Task: estimate the ML-r²SCAN result for Sc7Be7Nb2 (C2221).
Answer: ε_2^inter(1 eV) 37.3

Task: estimate the ML-r²SCAN result for LiCoAu3(CN)6 (P312, #149).
Answer: energy distance to the next-lowest conduction band with the same spin orientation 0.80 eV